Surrogate-model predictions

{"compound": "C-type Y2O3", "system": "Zn_Y-Zn_Y complex", "method": "surrogate HSE06", "binding energy (positive if they attract) (Fermi level at mid-gap) [eV]": 0.08}